Calculated results with some random noise added

| Formula | System | Theory | Remark | Result |
|---|---|---|---|---|
| wurtzite AlN | Mg at a site normally held by Al as a nearest neighbour of Mg at a site normally held by Al | approximate HSE06 | - | transition level below conduction band (+1/0) 5.41 eV |
| monoclinic HfO2 | nearest-neighbour pair of one Sn atom in place of a host Hf atom and an empty Hf lattice site | approximate HSE06 | the host may rearrange around Sn_Hf–v_Hf(0); the host may rearrange around Sn_Hf–v_Hf(-1); Sn_Hf–v_Hf can rearrange into a lower defect | 0/-1 level below the conduction band minimum 4.46 eV |